Estimates, from a fitted model

Each compound, then its ML-estimated elastic constant C13 [GPa]
Li6S, 13.4
GaZn2, 53
LuAgS2, 51
W3Al, 152
InFe2, 67
SiB2Pd5, 167
Fe6Hg5, 79
SbSe4P, 13.3